# Values estimated by a neural network

CaRh2Sn2 [P4/nmm], neutral Sn vacancy, Sn-rich by ML-r²SCAN -> E$_{form}$ 2.09 eV
monoclinic Sr$_5$Mg$_4$V$_6$O$_{24}$ [C2], (100) surface by ML-r²SCAN -> surface energy per unit area 0.87 J/m²
orthorhombic Zn$_2$Co$_7$ [Fmmm], (110) surface by ML-r²SCAN -> work function 4.61 eV
Mo$_3$Ru on top of ZrO$_2$ by ML-r²SCAN (remark: a learned potential made the glass) -> work per unit area to separate the interface without relaxation 2.91 J/m²
monoclinic La$_2$OS$_2$ [P2$_1$/c], (20-1) surface, from the bulk band edges by ML-HSE -> ionisation energy 5.81 eV
orthorhombic Sc$_2$MgZnS$_5$ [Aea2], (311) surface, from the bulk band edges by ML-r²SCAN -> ionisation energy 6.00 eV
monoclinic Sc$_3$Mn$_3$Sn$_2$ [Pm] by ML-r²SCAN -> bulk modulus 70 GPa
Nb$_3$Ge/β-Ga$_2$O$_3$(100) by ML-r²SCAN -> interface energy -0.15 J/m²